Estimates, from a fitted model

For each compound: ML-estimated ΔH_f [eV/atom]; ML-estimated average atomic volume [Å³]
CuPuO$_3$ -2.40 12.3
AcOF -4.19 17.5
Cs2LiNpBr6 -2.00 35
PaH5 -0.27 8.9
Sr$_2$NiUO$_6$ -3.01 13.5
UNi$_2$GeW$_2$O$_{12}$ -2.25 11.4
Th$_2$Mg$_4$ZnO$_9$ -3.26 11.9
Cs$_2$LiUCl$_6$ -2.30 30